A fitted model's guesses for materials that may not exist (not first-principles results)

ML-r2SCAN run on Fe2CaB3N6 (P-1) finished: ρ(300 K) = 129 μΩ·cm